Crystal  Space group  Case  Functional  Remark  Result
HfZrZnWO8  I-4, #82  -  ML-r2SCAN  -  electron effective mass 2.0 m_0
Ge(SO3)2  P21/c  Ti on Ge's site, in the growth that favours it most  ML-r2SCAN with HSE06 band edges  further charges may be stable  formation energy with the Fermi level at midgap 0.5 eV
I4/mcm TiSb2(112) on P63mc AlN(0001)B, fit 4  -  -  ML-r2SCAN+rVV10 with HSE06 band edges  this method failed a lab check  n-type SBH 2.5 eV
Cs4InGaAg6Te8  P4bm, #100  -  ML-r2SCAN+rVV10  -  E_form -0.6 eV per atom
C16H12BrNO3  P-1, #2  -  ML-r2SCAN+rVV10  -  hole effective mass 9 m_0
Cd3Ga12Sb8Ru2  P-1, #2  (-111) facet  ML-r2SCAN  -  work function 4.4 eV
Imma BaAg2(011) deposited on P-3m1 ZrS2(0001)  -  -  ML-r2SCAN+rVV10  this method failed a lab check  separation work 1.1 J/m2
YMoH2S2  Pmc2_1, #26  -  ML-r2SCAN+rVV10  -  E_form -1.0 eV per atom
junction between Zn0.0625Cd0.0625Mg0.875S and AlAs0.8125P0.1875, pseudomorphic on Si(110)  -  -  ML-HSE06 with spin–orbit coupling  this method failed a lab check  ΔEv (Zn0.0625Cd0.0625Mg0.875S relative to AlAs0.8125P0.1875) -2.1 eV
MgMnGaO4  P4_122, #91  -  ML-r2SCAN+U  -  G-modulus 80 GPa
IrPd2Al3  P4/mmm, #123  -  ML-r2SCAN  -  E_form -0.9 eV per atom
amorphous germanium-tellurium-sulfur (16 at.% Ge, 7 at.% Te and 77 at.% S)  -  -  ML-r2SCAN+rVV10  a learned potential made the glass  E_form -0.1 eV per atom
Zr in Ti at 500 K  -  -  ML-r2SCAN  -  grain-boundary segregation free energy ΔG_seg -0.2 eV
Hg2SnTe2Se2  P2_1/m, #11  (100) facet, from the bulk band edges  ML-HSE06  -  valence band maximum below the vacuum level 5.4 eV
Sc5Ta5Hg2Bi4  P-3m1, #164  -  ML-r2SCAN  -  Drude plasma frequency 2.3 eV
RbZr18Hg6O15  Cm, #8  (10-1) facet  ML-r2SCAN  -  work function 3.1 eV